Estimated by a model fitted to DFT

## film of Sr (111) on CrB-structured NbB (010)
ML-r2SCAN+rVV10 results
remark: this method has passed no lab check, and failed one on pairs that react
separation work: 1.7 J/m^2

## Cmcm SrSn(001) on Fm-3m PbSe(100)
ML-r2SCAN+rVV10 results
remark: this method failed a lab check: work of separation
ideal work of separation (W_sep): 0.8 J/m^2

## Zr₂InN (0001) deposited on CaSe (100)
ML-r2SCAN+rVV10 results
remark: this method failed a lab check: work of separation
ideal work of separation (W_sep): 1.1 J/m^2

## HoTl (100) deposited on Nb₂AlC (0001)
ML-r2SCAN+rVV10 results
ideal work of separation (W_sep): 3.5 J/m^2